Learned estimates of DFT results for possibly hypothetical materials (not simulated directly).

With ML-DFT-r2SCAN, we obtain for O2SY2 (I4/mmm, tetragonal) (remark: without LO-TO splitting) a highest-frequency Γ mode without LO–TO splitting of 531 1/cm.

With ML-r2SCAN+rVV10, we obtain for AcKS2 (R-3m, rhombohedral) (remark: without LO-TO splitting) a highest-frequency Γ mode without LO–TO splitting of 240 1/cm.

Calculations on Hf3In5N8 (R-3m, rhombohedral) with ML-DFT-r2SCAN (remark: without LO-TO splitting) yield a highest-frequency Γ mode without LO–TO splitting of 597 1/cm.

Calculations on AsFeNaO4 (Pnma, orthorhombic) with ML-r2SCAN+U (remark: without LO-TO splitting) yield a highest-frequency Γ mode without LO–TO splitting of 865 1/cm.